# A fitted model's guesses for known or invented materials

crystal, symmetry, functional, result
La12Al5Rh, C2/m, ML-r²SCAN+rVV10, ω_p 2.02 eV
(113)-oriented CsCaHF2 surface, P4/mmm, ML-r2SCAN, VBM depth below vacuum 4.41 eV